Surrogate-model predictions for possibly hypothetical materials (not simulated directly)

Formula	Symmetry	Case	Theory	Result
Cr8S (chromium sulfide)	C2/m, #12	(20-3) surface plane	ML-r2SCAN+rVV10	work function 4.14 eV
Sr4CaS5 (strontium calcium sulfide)	I4/m, #87	-	ML-PBE0	electronic permittivity 4.23
Na2Li3CuSbP	P-1	(1-11) surface, from the bulk band edges	ML-r2SCAN	ionization potential 3.16 eV
CoTeO3	Pbca, #61	-	ML-r2SCAN	static dielectric constant 13.0